Estimated by a model fitted to DFT

- I4/mmm TiH2(101) on P-31m PbSb2O6(11-20): ML-r²SCAN+rVV10 (remark: this method failed a lab check: work of separation) work of separation 2.66 J/m²
- Ru7B3(10-10) on a Co2B(211) substrate: ML-r²SCAN+rVV10 work of separation 4.69 J/m²
- Pm-3m LaMg(100) on P-4m2 AlGaAs2(001) [zincblende (100)]: ML-r²SCAN+rVV10 (remark: this method failed a lab check: work of separation) work of separation 2.46 J/m²
- Cmcm Zr3AlN(001) on Pnma TiSi(001): ML-r²SCAN+rVV10 work of separation 2.94 J/m²
- P42/mnm RuO2(100) on C2/m BaBiO3(10-1): ML-r²SCAN+rVV10 (remark: this method failed a lab check: work of separation) work of separation 1.69 J/m²
- MgAu(110) on a Fe2O3(10-11) substrate: ML-r²SCAN+rVV10 (remark: this method failed a lab check: work of separation) work of separation 2.23 J/m²
- TlInTe2(211) on an AgAlSe2(101) substrate: ML-r²SCAN+rVV10 work of separation 0.58 J/m²
- ScB2(11-20) on a SrAl4O7(100) substrate: ML-r²SCAN+rVV10 (remark: this method failed a lab check: work of separation) work of separation 1.32 J/m²
- NiTe2(0001) on a SmRh(110) substrate: ML-r²SCAN+rVV10 work of separation 1.89 J/m²
- CuTe(001) on an Al2Ge2O7(100) substrate: ML-r²SCAN+rVV10 (remark: this method failed a lab check: work of separation) work of separation 0.27 J/m²
- BiOI(001) on a RbN3(112) substrate: ML-r²SCAN+rVV10 work of separation 0.23 J/m²
- Cu2ZnSnS4(100) on a Ga2AsP(001) [zincblende (100)] substrate: ML-r²SCAN+rVV10 work of separation 0.88 J/m²
- Fd-3m YRh2(111) on Cmcm CaAg(010): ML-r²SCAN+rVV10 work of separation 2.25 J/m²
- YZn(111) on a RuAl(111) substrate: ML-r²SCAN+rVV10 work of separation 4.24 J/m²
- Be(0001) on a cubic GeTe(110) substrate: ML-r²SCAN+rVV10 (remark: this method failed a lab check: work of separation) work of separation 0.75 J/m²
- P4/nmm SrHCl(001) on Pna21 BiInO3(010): ML-r²SCAN+rVV10 work of separation 0.45 J/m²
- Ce(111) on an orthorhombic perovskite-type NaTaO3(001) substrate: ML-r²SCAN+rVV10 (remark: this method failed a lab check: a work of adhesion's change between two substrates) work of separation 1.82 J/m²
- ScB2(10-11) on a SrGa4(103) substrate: ML-r²SCAN+rVV10 work of separation 1.83 J/m²
- TbZn(110) on a CoSn2(101) substrate: ML-r²SCAN+rVV10 work of separation 2.08 J/m²
- Fm-3m LaS(100) on Pnma NiSi(011): ML-r²SCAN+rVV10 work of separation 1.88 J/m²
- I4/mcm W2B(101) on R-3m Ca2AsI(10-14): ML-r²SCAN+rVV10 (remark: this method failed a lab check: work of separation) work of separation 1.67 J/m²
- KNO3(11-20) on a LiO(0001) substrate: ML-r²SCAN+rVV10 work of separation 0.81 J/m²
- Cs(111) on a LiGa(111) substrate: ML-r²SCAN+rVV10 work of separation 0.36 J/m²
- Ta2Si(101) on a Sr(10-11) substrate: ML-r²SCAN+rVV10 work of separation 1.85 J/m²
- NbAs(001) on a Nb3Pt(100) substrate: ML-r²SCAN+rVV10 work of separation 4.64 J/m²
- K2PdCl6(111) on a BAs(111)B substrate: ML-r²SCAN+rVV10 work of separation 1.19 J/m²
- VN(100) on a Ti2C(100) substrate: ML-r²SCAN+rVV10 work of separation 2.27 J/m²
- PaN(100) on a BaAg5(10-10) substrate: ML-r²SCAN+rVV10 work of separation 1.88 J/m²
- TiO2(100) [P42/mnm] on a KLuS2(10-11) substrate: ML-r²SCAN+rVV10 work of separation 0.35 J/m²
- CoSn2(110) on a tetragonal YSi2(103) substrate: ML-r²SCAN+rVV10 work of separation 1.75 J/m²
- PtCoO2(0001) on a Gd2BiO2(101) substrate: ML-r²SCAN+rVV10 work of separation 3.76 J/m²
- Y(0001) on TiAl-ended Ti3AlN(001) (antiperovskite structure): ML-r²SCAN+rVV10 (remark: this method has passed no lab check, and failed one on pairs that react) work of separation 2.49 J/m²